crystal & symmetry & theory & C12 [GPa] \\
\hline
hexagonal Pd₆ZnAl & No. 187 & ML-r2SCAN & 155 \\
monoclinic Pd₃OsAs₂ & No. 6 & ML-r2SCAN & 142 \\
TiNiRhGe & Cmcm & ML-r2SCAN & 160 \\
In4Hf3O12 & P-1 & ML-r2SCAN & 151 \\
orthorhombic Y₂ReC₂ & No. 62 & ML-r2SCAN & 64 \\
rhombohedral Mg₂InCr₃Sb₈ & No. 166 & ML-r2SCAN & 41 \\
monoclinic C₁₂H₈Sr₂S & No. 4 & ML-r²SCAN+rVV10 & 19 \\
hexagonal LaPtGe₃ & No. 194 & ML-r2SCAN & 80 \\
Y2Pb2O7 & I41/a & ML-r²SCAN+U & 113 \\
Ca2Ir2In3Rh & Cm & ML-r2SCAN & 60 \\
monoclinic Ca₅YSe₆ & No. 12 & ML-r²SCAN+rVV10 & 29 \\
orthorhombic CaSn₂Te₄ & No. 63 & ML-r²SCAN+rVV10 & 29 \\